Approximate values from a learned model for possibly hypothetical materials

When SrCsO2 in C2/m is calculated with ML-r²SCAN+SOC, the valence spin splitting is 0.00 meV.